Surrogate-model predictions

{"formula": "β-Ga2O3", "sg": "C2/m", "case": "Nb occupying one Ga site and Mo at a site normally held by Ga on neighbouring sites", "xc": "estimated HSE06", "binding energy (positive if they attract) (Mo_Ga(+1) + Nb_Ga(+1) → Mo_Ga–Nb_Ga(+2)) [eV]": -0.17}
{"formula": "α-GaN", "case": "one Ni atom in an interstitial position paired with interstitial Co at nearest-neighbour distance", "xc": "surrogate HSE06", "binding energy (positive if they attract) (Fermi level at the valence band's top) [eV]": -1.63}